Estimates only: a machine-learned model predicted what each named method would give, and no value below is a calculation or measurement. Some random noise has been added.

Turning to a single Sr atom replacing Ge with B substituting for Si as its nearest neighbour in SiGe, ordered as zinc blende (the real alloy is random), the surrogate HSE06 defect binding energy (pair and separate parts all uncharged, positive means bound) amounts to 1.1 eV.
The binding energy (cost of moving the two defects far apart, all species neutral) for a defect pair in Ge (Fd-3m) with a single Cu atom replacing Ge next to F occupying one Ge site, according to surrogate HSE06, is 1.2 eV.
Going by surrogate HSE06, the interstitial binding energy (relative to the existing neutral cluster and a distant neutral interstitial, positive if bound) for a single Ta interstitial trapped by a complex of one vacancy and three Ga on adjoining lattice sites in silicon should be about 2.08 eV.
Surrogate HSE06 predicts the total complex binding energy (summed formation energies of the neutral constituents minus that of the neutral cluster) for the dopant-decorated vacancy Be2Te2V in silicon to be 9.4 eV.
Estimated overall binding energy for a vacancy whose nearest neighbours include one Al and one Sb in germanium (remark: all defects neutral) (surrogate HSE06): about 2.3 eV.
For the incremental interstitial binding energy of a single S interstitial attached to a single Mg3V defect in germanium (remark: all defects neutral), surrogate HSE06 yields about 4.8 eV.
The surrogate HSE06 prediction for the total vacancy-dopant binding energy of a vacancy with one Be and two Bi on neighbouring lattice sites in germanium (remark: all defects neutral) is 4.62 eV.
With surrogate HSE06, the neutral-pair binding energy for the Ca-on-Ge substitution with one Sc atom in an interstitial position as its nearest neighbour in SiGe, ordered as zinc blende (the real alloy is random) is about 2.8 eV.
This section concerns the vacancy-centred In2Te2V cluster in silicon (remark: all defects neutral), whose overall binding energy in surrogate HSE06 is 8.4 eV.
The surrogate HSE06 data give the interstitial trapping energy for a vacancy with four N on neighbouring lattice sites in silicon after capturing interstitial Cr (remark: all defects neutral) as 0.3 eV.
Q: What is the surrogate HSE06 association energy (energy released on pairing, with all species neutral) for P occupying one Si site as a nearest neighbour of one Au atom in an interstitial position in SiGe (F-43m)? A: 0.7 eV.
For the defect in germanium made by adding the Ta interstitial to a vacancy whose nearest neighbours include three Ga (remark: all defects neutral), we find the surrogate HSE06 incremental interstitial binding energy to be 3.15 eV.
Turning to the 1NN complex of the Cl interstitial with interstitial Cr in Si (Fd-3m), the surrogate HSE06 complex binding energy (sum of the two neutral formation energies minus that of the neutral pair) amounts to about 0.3 eV.
The binding energy for substitutional Ba on the Ge site immediately neighbouring an interstitial B atom in SiGe (remark: all defects neutral), according to surrogate HSE06, is about 2.9 eV.
With surrogate HSE06, the interstitial trapping energy for one Ag atom in an interstitial position trapped by a dopant-vacancy complex of composition C2V in Si (Fd-3m) (remark: all defects neutral) is 4.5 eV.
